All values below are estimates from a machine-learned model of what the named method would give, not calculations or measurements. Some random noise has been added.

In the case of a film of Ag(111) on LaAlO$_{3}$(10$\bar{1}$4) with a sheet density of 1.4e15 Ti atoms per cm² at the interface (remark: not checked against measurements), the relaxed interfacial work of separation from surrogate DFT (r2SCAN) is about 2.3 J m⁻².
For a system consisting of Au(001)/TiSi(110) with 1.2e15 H atoms per square centimetre between film and substrate (remark: this method has passed no lab check, and failed one on pairs that react), the surrogate r2SCAN+rVV10 interfacial work of separation (both surfaces relaxed, impurity retained by the one that binds it more strongly) is about 1.4 J m⁻².
As for Hf-terminated SrHfO$_{3}$(101) covered first with 13.6 H atoms per square nanometre and then with Mo(110) (remark: not checked against measurements), the relaxed separation energy per unit area with surrogate DFT (r2SCAN) comes out at 0.2 J m⁻².
For the interface between RuAl(110) and Re-terminated ReB$_{2}$(0001) containing an amount of Al equivalent to 2/3 ML (remark: this method has passed no lab check, and failed one on pairs that react), we find the surrogate r2SCAN+rVV10 interfacial work of separation (both surfaces relaxed, impurity retained by the one that binds it more strongly) to be about 3.7 J m⁻².
The surrogate r2SCAN+rVV10 relaxed interfacial work of separation for the K(110)/Ni$_{2}$Si(100) boundary decorated with a sheet density of 1.2e15 Mg atoms per cm² (remark: this method has passed no lab check, and failed one on pairs that react) is about 0.62 J m⁻².
Modelling the Ir(001)-on-RuO$_{2}$(110) interface carrying C at 0.55 monolayer coverage (remark: this method has passed no lab check, and failed one on pairs that react) with surrogate r2SCAN+rVV10, one finds that the relaxed adhesion energy (work per area to split the interface, minimized over which surface keeps the impurity) is 2.1 J m⁻².
Next is the Cu(111)-on-LiNbO$_{3}$(11$\bar{2}$0) interface carrying 1.3e15 H atoms per square centimetre (remark: this method failed a lab check: a work of adhesion's change between two substrates), where surrogate r2SCAN+rVV10 puts the interfacial work of separation (both surfaces relaxed, impurity retained by the one that binds it more strongly) at 0.3 J m⁻².
Note that the surrogate r2SCAN+rVV10 film-substrate work of separation (including relaxation, with the impurity remaining on the surface where it is more stable) for the Pd(111)/ZnO(10$\bar{1}$0) boundary decorated with an amount of Cl equivalent to 2/3 ML (remark: this method failed a lab check: a work of adhesion's change between two substrates) is about 0.8 J m⁻².
In this work, the relaxed adhesion energy (work per area to split the interface, minimized over which surface keeps the impurity) for the Cu$_{3}$Au(111)-on-tetragonal zirconia-structured ZrO$_{2}$(101) interface carrying a sheet density of 7.3e14 S atoms per cm² (remark: this method failed a lab check: a work of adhesion's change between two substrates) at the surrogate r2SCAN+rVV10 level is about 0.1 J m⁻².
Method: surrogate r2SCAN+rVV10; property: interfacial work of separation; structure: B-terminated ScB$_{2}$(11$\bar{2}$1) coated with Sb(0001), with B at a coverage of 2.17 ML at the boundary (remark: this method has passed no lab check, and failed one on pairs that react); value: about 0.4 J m⁻².
